Predictions of a model fitted to DFT for real and hypothetical materials (not calculations).

formula	space group	case	theory	result
Ni18Co9Cr6V2Nb	Cm, monoclinic	-	ML-r²SCAN	K_0 197 GPa
SrBe(OH)4	I41/acd	(001) surface	ML-r²SCAN	E_surf 0.38 J/m^2
Ce2WO6	P21/c	neutral O vacancy, O-rich	ML-r²SCAN	E_form 5.43 eV
Sn	I41/amd	dilute Cu solute	ML-r²SCAN	heat of solution ΔH_sol from the pure element 0.75 eV
PbSe(110)/WS2(0001) heterostructure	-	-	ML-r2SCAN+rVV10 with HSE06 band edges	valence band lineup (PbSe measured from WS2) 0.68 eV
RuPd2Te2	Ibam, orthorhombic	-	ML-r²SCAN	predicted E_gap 0.00 eV
Fd-3m ZnAl2S4(110) on Pbam Ca2SnO4(101)	-	-	ML-r2SCAN+rVV10 with HSE06 band edges	valence band lineup (ZnAl2S4 measured from Ca2SnO4) 0.83 eV
Ru	P6_3/mmc, hexagonal	Zn in dilute solid solution	ML-r²SCAN	heat of solution ΔH_sol from the pure element 0.47 eV